# Predictions of a model fitted to DFT for possibly hypothetical materials (not simulated directly)

ML-r2SCAN+rVV10 predicts that Sr₂SiSe₄ [Ama2] (temperature: 300 K) has a lattice thermal conductivity without isotope scattering of 0.59 W m⁻¹ K⁻¹.